Approximate values from a learned model for known or invented materials (not first-principles results):

compound & symmetry & functional & r2SCAN band gap before spin-orbit correction [eV] \\
\hline
LiCdAsO₄ & C2/c & ML-r2SCAN & 2.98 \\